Rough figures, taken from calculations and perturbed at random.

With approximate r2SCAN, the metastable (0/-1) charge transition level above the VBM for a vacancy–titanium defect pair (Va$_\text{Si}$–Ti$_\text{Hf}$) in zircon-type hafnium(IV) silicate (remark: Ti_Hf–v_Si(0) can rearrange into a lower defect; the host may rearrange around Ti_Hf–v_Si(0); Ti_Hf–v_Si can rearrange into a lower defect) is about 0.89 eV.
Approximate PBE0 predicts the metastable (+6/+5) charge transition level above the VBM for N on O's site in hexagonal La2O3 (P-3m1) (remark: the host may rearrange around N_O(+5); N_O(+5) may not be converged) to be about 1.3 eV.
In the approximate r2SCAN description of a vacancy–carbon defect pair (Va$_\text{O}$–C$_\text{O}$) in HfO$_2$ (hafnium(IV) oxide) (Pca2$_1$, No. 29), the metastable (+1/0) charge transition level above the VBM is 2.27 eV.
This section concerns a germanium–carbon defect pair (Ge$_\text{Zr}$–C$_\text{O}$) in monoclinic zirconium(IV) oxide (P2$_1$/c, No. 14), whose metastable (+5/+4) charge transition level above the VBM in approximate r2SCAN is -0.1 eV.
If you need the metastable (0/-1) charge transition level above the VBM for a platinum–nitrogen defect pair (Pt$_\text{Si}$–N$_\text{Si}$) in elemental silicon-I (remark: N_Si–Pt_Si(-1) has rearranged away from the named sites), approximate r2SCAN gives about 0.44 eV.
Within the approximate r2SCAN approximation, the metastable (-1/-2) charge transition level above the VBM for an yttrium–carbon defect pair (Y$_\text{Zr}$–C$_\text{O}$) in baddeleyite (zirconium(IV) oxide) takes the value about 2.46 eV.
With the approximate HSE06 functional, the metastable (+4/+3) charge transition level above the VBM for a sulfur–lutetium defect pair (S$_\text{O}$–Lu$_\text{Hf}$) in monoclinic hafnium(IV) oxide (remark: a level of Lu_Hf–S_O may be missing) works out to about 0.29 eV.
Approximate PBE0 predicts the metastable (-2/-3) charge transition level above the VBM for Ga on Hf's site in HfZrO4 (Pc, an ordered alloy) (remark: some electrons of Ga_Hf(-3) may be the host's own; the host may rearrange around Ga_Hf(-3)) to be 5.57 eV.
Checked the approximate PBE0 metastable (+1/0) charge transition level above the VBM for B on Al's site next to S on N's site in wurtzite AlN (P63mc) and got about 5.2 eV.
According to approximate HSE06, the metastable (+3/+2) charge transition level above the VBM for S on O's site next to interstitial H in β-Ga2O3 (C2/m) equals 1.9 eV.
We consider a hydrogen–chlorine defect pair (H$_\text{i}$–Cl$_\text{S}$) in 2H-moly disulfide, for which the approximate HSE06 metastable (+1/0) charge transition level above the VBM is about 0.32 eV.
The approximate r2SCAN number for the metastable (-1/-2) charge transition level above the VBM of a vacancy–tin defect pair (Va$_\text{In}$–Sn$_\text{In}$) in bixbyite diindium trioxide (Ia$\bar{3}$, No. 206) is 1.45 eV.
If you need the metastable (-4/-5) charge transition level above the VBM for a titanium–scandium defect pair (Ti$_\text{Hf}$–Sc$_\text{Hf}$) in ferroelectric orthorhombic hafnium(IV) oxide, approximate HSE06 gives 5.77 eV.
For a tin–carbon defect pair (Sn$_\text{Ga}$–C$_\text{O}$) in β-gallium sesquioxide (C2/m, No. 12) (remark: C_O–Sn_Ga(+5) may not be converged), the approximate r2SCAN metastable (+5/+4) charge transition level above the VBM is 1.4 eV.
For the metastable (0/-1) charge transition level above the VBM of a vacancy of Zr next to interstitial H in ZrSiO4 (I41/amd) (remark: the host may rearrange around v_Zr–H_i(0)), approximate HSE06 yields 0.9 eV.
If you need the metastable (0/-1) charge transition level above the VBM for an oxygen–oxygen defect pair (O$_\text{i}$–O$_\text{i}$) in InGaZnO$_4$ (indium gallium zinc oxide) (P2/m, No. 10, long-range-ordered alloy), approximate r2SCAN gives 1.41 eV.
The predicted metastable (+2/+1) charge transition level above the VBM for an oxygen–indium divacancy (Va$_\text{O}$–Va$_\text{In}$) in InGaZnO$_4$ (indium gallium zinc oxide) (P2/m, No. 10, long-range-ordered alloy) (remark: the host may rearrange around v_In–v_O(+2); a lower state of v_In–v_O(+2) may be missing), using approximate HSE06, is about 1.17 eV.
For a nitrogen–carbon defect pair (N$_\text{O}$–C$_\text{O}$) in baddeleyite-type hafnium(IV) oxide (remark: a level of C_O–N_O may be missing), we find the approximate HSE06 metastable (-2/-3) charge transition level above the VBM to be 3.0 eV.
